Formula; Functional; Remark; Result
GaSb/In0.5Al0.375Ga0.125As0.75Sb0.25 heterostructure on a (001) InP substrate; ML-HSE06+SOC; this method failed a lab check; VBM of GaSb relative to In0.5Al0.375Ga0.125As0.75Sb0.25 0.72 eV
GaSb0.9375As0.0625/In0.625Al0.25Ga0.125As0.25P0.75 heterostructure on a (001) GaAs substrate; ML-HSE06+SOC; this method failed a lab check; VBM of GaAs0.0625Sb0.9375 relative to In0.625Al0.25Ga0.125As0.25P0.75 1.43 eV
In0.125Al0.5625Ga0.3125Sb/Al0.4375Ga0.5625As0.0625Sb0.9375 on GaSb(110); ML-HSE06+SOC; this method failed a lab check; VBM of In0.125Al0.5625Ga0.3125Sb relative to Al0.4375Ga0.5625As0.0625Sb0.9375 0.05 eV
In0.125Al0.1875Ga0.6875As0.5Sb0.5/Al0.3125In0.6875P heterostructure on a (001) InAs substrate; ML-HSE06+SOC; this method failed a lab check; VBM of In0.125Al0.1875Ga0.6875As0.5Sb0.5 relative to In0.6875Al0.3125P 0.64 eV